Learned estimates of DFT results for known or invented materials (not calculations).

formula & symmetry & method & result \\
\hline
Ca6O24PbSrTi8 & #146 & ML-r²SCAN & net magnetic moment μ 0.00 μB/atom \\
Co2RuSi3Ti3 & #38 & ML-r²SCAN & P(EF) 21 % \\
InNbSn & #40 & ML-r²SCAN & inverse volume compressibility 99 GPa \\
CaNb3In9SF22 & Cm & ML-r²SCAN & predicted slope of the minimum direct gap vs. ln(V/V0) 1.2 eV \\